Estimates for ideal, clean interfaces

Compound  Method  Remark  Result
GeS (100) covered by Ni₂Si (101)  ML-estimated r2SCAN+rVV10  this method failed a lab check: work of separation  work of separation per unit area 1.59 J m-2
CdTe (110) covered by fcc Co (111)  ML-estimated r2SCAN+rVV10  this method failed a lab check: work of separation  work of separation per unit area 1.28 J m-2
Na (100) covered by HoS (100)  ML-estimated r2SCAN+rVV10  -  work of separation per unit area 0.54 J m-2
Pd (100) covered by Ti₂AlC (0001)  ML-estimated r2SCAN+rVV10  -  work of separation per unit area 5.7 J m-2
Si (111) covered by RuIn₃ (101)  ML-estimated r2SCAN+rVV10  -  work of separation per unit area 2.2 J m-2
rhombohedral MoS₂ (0001) covered by Sn (110)  ML-estimated r2SCAN+rVV10  this method failed a lab check: work of separation  work of separation per unit area 0.38 J m-2
WSi₂ (110) with a Tl (0001) overlayer  ML-estimated r2SCAN+rVV10  this method has passed no lab check, and failed one on pairs that react  interface separation energy 1.51 J m-2
YPd₃ (100) covered by NiB (111)  ML-estimated r2SCAN+rVV10  -  work of separation per unit area 3.52 J m-2
TaSe₃ (001) covered by AuZn (100)  ML-estimated r2SCAN+rVV10  -  work of separation per unit area 1.22 J m-2
BaGeO₃ (001) covered by hexagonal NbN (101̄0)  ML-estimated r2SCAN+rVV10  this method failed a lab check: work of separation  work of separation per unit area 0.94 J m-2
Si (111) covered by V₃Sb (111)  ML-estimated r2SCAN+rVV10  this method failed a lab check: work of separation  work of separation per unit area 4.1 J m-2
AlPO₄ (0001) covered by RbLaSe₂ (101̄4)  ML-estimated r2SCAN+rVV10  -  work of separation per unit area 1.23 J m-2
Os(0001) on Ti-ended PbTiO3(100) (tetragonal perovskite structure)  ML-estimated r2SCAN+rVV10  this method failed a lab check: a work of adhesion's change between two substrates  interface separation energy 2.03 J m-2
rhombohedral MoS₂ (0001) covered by Rb₂S (111)  ML-estimated r2SCAN+rVV10  -  work of separation per unit area 0.26 J m-2
BaS (100) covered by WC (101̄0)  ML-estimated r2SCAN+rVV10  this method failed a lab check: work of separation  work of separation per unit area 0.87 J m-2
ZrSi₂ (001) covered by Mo (110)  ML-estimated r2SCAN+rVV10  -  work of separation per unit area 4.12 J m-2
I4/mcm TlInSe2(110) on P-3m1 CaZn2As2(10-11)  ML-estimated r2SCAN+rVV10  -  work of separation per unit area 0.52 J m-2
Ru (101̄1) covered by Hf₂Si (211)  ML-estimated r2SCAN+rVV10  -  work of separation per unit area 5.26 J m-2
K₂MgH₄ (001) covered by Zr (0001)  ML-estimated r2SCAN+rVV10  this method failed a lab check: work of separation  work of separation per unit area 0.65 J m-2
VB (101) with a W (110) overlayer  ML-estimated r2SCAN+rVV10  this method has passed no lab check, and failed one on pairs that react  interface separation energy 4.97 J m-2
Ba₂ZnN₂ (101) covered by NbIr (110)  ML-estimated r2SCAN+rVV10  this method failed a lab check: work of separation  work of separation per unit area 1.94 J m-2
HgCdO₂ (111̄) covered by AlF₃ (112̄0)  ML-estimated r2SCAN+rVV10  -  work of separation per unit area 0.66 J m-2
R-3m SmSI(0001) on I4/mmm Sr3Ti2O7(001)  ML-estimated r2SCAN+rVV10  -  work of separation per unit area 0.33 J m-2
P63/mmc Zr(10-10) on Pnma MoGe2(100)  ML-estimated r2SCAN+rVV10  -  work of separation per unit area 3.67 J m-2